Estimates from a network trained on simulations for materials that may not exist (not simulated directly).

We ran ML-HSE06 with spin–orbit coupling on GaAs/In0.5Ga0.5As on InP(001) (remark: this method failed a lab check) and found that its electron barrier from the first layer into the second is -0.2 eV.

We ran ML-HSE06 with spin–orbit coupling on In0.75Ga0.25As/Zn0.875Mg0.125Se on GaAs(110) (remark: this method failed a lab check) and found that its electron barrier from the first layer into the second is 0.6 eV.

We ran ML-HSE06 with spin–orbit coupling on the interface of SiSn (Sn fraction 0.09375) with SiGe (Ge fraction 0.3125) grown on Si0.25Ge0.75(001) (remark: this method failed a lab check) and found that its electron barrier from the first layer into the second is 0.0 eV.

When In0.1875Ga0.8125As0.5625P0.4375/GaAs0.5625P0.3125Sb0.125 on GaAs(001) is calculated with ML-HSE06 with spin–orbit coupling (remark: this method failed a lab check), the electron barrier from the first layer into the second is 0.1 eV.

We ran ML-HSE06 with spin–orbit coupling on the interface of GaAsP (P fraction 0.5) with SiGe (Ge fraction 0.625) grown on GaAs(001) (remark: this method failed a lab check) and found that its electron barrier from the first layer into the second is -0.3 eV.

We ran ML-HSE06 with spin–orbit coupling on the interface of AlGaAs (Al fraction 0.375) with In0.25Ga0.75As0.6875P0.3125 grown on InP(001) (remark: this method failed a lab check) and found that its electron barrier from the first layer into the second is -0.3 eV.

We ran ML-HSE06 with spin–orbit coupling on the interface of Zn0.125Cd0.875S0.125Se0.875 with InAlAs (In fraction 0.1875) grown on InP(001) (remark: this method failed a lab check) and found that its electron barrier from the first layer into the second is 0.9 eV.

We ran ML-HSE06 with spin–orbit coupling on the interface of In0.5625Al0.1875Ga0.25As with InGaAs (In fraction 0.375) grown on In0.5Al0.5As(001) (remark: this method failed a lab check) and found that its electron barrier from the first layer into the second is -0.1 eV.

When Si0.53125Ge0.46875/Si0.59375Ge0.40625 on Si(001) is calculated with ML-HSE06 with spin–orbit coupling (remark: this method failed a lab check), the electron barrier from the first layer into the second is 0.0 eV.

We ran ML-HSE06 with spin–orbit coupling on In0.0625Al0.9375As0.4375P0.5625/MgS0.25Se0.75 on InP(110) (remark: this method failed a lab check) and found that its electron barrier from the first layer into the second is 0.3 eV.

We ran ML-HSE06 with spin–orbit coupling on the interface of In0.9375Ga0.0625As0.1875P0.8125 with CdSe grown on AlP0.8125Sb0.1875(001) (remark: this method failed a lab check) and found that its electron barrier from the first layer into the second is -0.4 eV.

When the interface of In0.3125Al0.3125Ga0.375P with Al0.4375Ga0.5625As0.6875P0.3125 grown on In0.0625Al0.9375As(001) is calculated with ML-HSE06 with spin–orbit coupling (remark: this method failed a lab check), the electron barrier from the first layer into the second is 0.1 eV.

We ran ML-HSE06 with spin–orbit coupling on the interface of InP with InAsSb (Sb fraction 0.0625) grown on In0.8125Ga0.1875P(001) (remark: this method failed a lab check) and found that its electron barrier from the first layer into the second is -0.5 eV.

When the interface of In0.625Ga0.375As0.875P0.125 with CdMgSe (Cd fraction 0.1875) grown on InSb(001) is calculated with ML-HSE06 with spin–orbit coupling (remark: this method failed a lab check), the electron barrier from the first layer into the second is 1.2 eV.

We ran ML-HSE06 with spin–orbit coupling on the interface of GaSb with AlAsP (P fraction 0.4375) grown on GaAs(001) (remark: this method failed a lab check) and found that its electron barrier from the first layer into the second is -0.3 eV.

When In0.0625Al0.9375As0.6875Sb0.3125/In0.875Ga0.125As0.6875P0.3125 on GaAs(001) is calculated with ML-HSE06 with spin–orbit coupling (remark: this method failed a lab check), the electron barrier from the first layer into the second is -0.5 eV.